| Crystal | Symmetry | System | Functional | Remark | Defect formation enthalpy with the Fermi energy at midgap [eV] |
|---|---|---|---|---|---|
| BaAgSeF | P4/nmm | Mn on Ag's site, in the growth that favours it most | ML-r2SCAN with HSE06 band edges | further charges may be stable | 0.2 |